Task: estimate the ML-r²SCAN+rVV10 result for bilayer Sr3Fe2O5Br2 (remark: this method failed a lab check).
Answer: work of adhesion 0.32 J/m²

Task: estimate the ML-r²SCAN result for Cr1 Ga5 Ir6 V12 [P-62m].
Answer: formation energy from the elements -0.5 eV/atom

Q: What does ML-r²SCAN and HSE06 give for Dy4O5S [P2/m]?
A: The static k value is 16.

Q: What does ML-r²SCAN+rVV10 with HSE06 band edges give for Fm-3m LaSe(100) on P63/mmc MoSe2(0001) (remark: this method failed a lab check)?
A: The n-type barrier height is 0.4 eV.

Q: What does ML-r²SCAN give for Na3TaO4 [P2/c]?
A: The static k value is 11.

Task: estimate the ML-PBEsol result for ThAs [Fm-3m].
Answer: formation energy from the elements -1.4 eV/atom

Task: estimate the ML-r²SCAN with HSE06 band edges result for a P atom occupying a S lattice site in olivine-type calcium thiosilicate (remark: further charges may be stable).
Answer: (0/−) defect level above the top of the valence band 2.0 eV

Task: estimate the ML-r²SCAN+rVV10 result for cubic BaS(100) on top of trigonal CuScS2(11-20) (remark: this method failed a lab check).
Answer: interfacial work of separation 0.7 J/m²

Q: What does ML-r²SCAN give for amorphous La35Al33Nb28Si4 oxide (remark: a learned potential made the glass)?
A: The dielectric constant κ (static) is 18.

Task: estimate the ML-r²SCAN+rVV10 result for cubic CaSe(100) on top of cubic Li2AgSb(100) (remark: this method failed a lab check).
Answer: interfacial work of separation 0.8 J/m²

Task: estimate the ML-r²SCAN result for Rb4Hg3F10 [I4/mmm].
Answer: formation energy from the elements -2.2 eV/atom

Q: What does ML-r²SCAN with HSE06 band edges give for a Sc atom occupying an Al lattice site in Al17 N3 O21 [P1] (in the growth environment that most promotes this defect) (remark: further charges may be stable)?
A: The defect formation enthalpy with the Fermi energy at midgap is 1.2 eV.

Task: estimate the ML-r²SCAN result for MgSbAsO6 [P-31c].
Answer: mean linear CTE at 300 K 8 ppm/°C

Task: estimate the ML-r²SCAN+rVV10 with HSE06 band edges result for the C49 ZrSi2(001)/hexagonal AlN(11-20) interface, fit 4 (remark: this method failed a lab check).
Answer: n-type barrier height 2.3 eV

Q: What does ML-HSE06 give for O6 Ti2 Zr1 [P-31m]?
A: The high-frequency dielectric constant is 5.3.

Q: What does ML-r²SCAN+rVV10 with HSE06 band edges give for trigonal Se(10-10) on rhombohedral RbLaSe2(10-14)?
A: The valence band offset Ev(Se) − Ev(RbLaSe2) is 0.1 eV.

Q: What does ML-r²SCAN give for C2 Hf1 Zr1(110) surface [P4/mmm]?
A: The work function φ is 4.1 eV.

Task: estimate the ML-r²SCAN+rVV10 result for As5 Ge3 Te15 Ti2 Tl5 [Cm].
Answer: average electron effective mass 0.6 m_0

Q: What does ML-r²SCAN give for Ge2 N3 P1(10-10) surface [P63/mmc]?
A: The γ_surf is 0.7 J/m².

Q: What does ML-r²SCAN give for B2 Ba1 Ge1 O8 Si1 [Pnma] (remark: without LO-TO splitting)?
A: The top zone-centre optical mode is 1242 cm-1.

Q: What does ML-HSE06 give for Ce1 Ge1 N4 Rb2 [I-4]?
A: The estimated band-gap energy is 1.8 eV.

Q: What does ML-r²SCAN give for In1 Nb1 O3(001) surface [I41md]?
A: The work function φ is 4.2 eV.

Q: What does ML-r²SCAN give for Cs1 Ga1 Se2(001) surface [C2/c]?
A: The γ_surf is 0.1 J/m².

Task: estimate the ML-r²SCAN+rVV10 with HSE06 band edges result for the Zr(0001)–Ca-terminated orthorhombic perovskite-type CaZrO3(010) interface.
Answer: n-type barrier height 0.9 eV

Q: What does ML-HSE06 + spin-orbit coupling give for the AlAsP (P content 25%)/Si0.1875Ge0.78125Sn0.03125 interface, pseudomorphic on GaAs(110) (remark: this method failed a lab check)?
A: The conduction band offset Ec(Si0.1875Ge0.78125Sn0.03125) − Ec(AlAs0.75P0.25) is 0.1 eV.

Q: What does ML-r²SCAN give for HfO2 covered by Pd3Lu (remark: a learned potential made the glass)?
A: The unrelaxed work of adhesion is 2.2 J/m².

Task: estimate the ML-r²SCAN result for Mn1 Ni1 Rh1 Zr5 [I4/mcm].
Answer: shear elastic modulus 27 GPa

Q: What does ML-HSE06 give for BeCd3SO3 [R3m]?
A: The high-frequency dielectric constant is 4.6.

Task: estimate the ML-r²SCAN result for Ag5 F8 V1 [I-4].
Answer: mh* 9 m_0

Task: estimate the ML-r²SCAN+U result for Al7 Cr8 O48 Sb8 Y1 [Cmm2].
Answer: shear elastic modulus 118 GPa

Q: What does ML-r²SCAN give for uranyl dihydroxide [Pbca] (remark: without LO-TO splitting)?
A: The top zone-centre optical mode is 3682 cm-1.

Task: estimate the ML-r²SCAN result for Pt2 Rh2 Ti3 [C2/m].
Answer: formation energy from the elements -0.9 eV/atom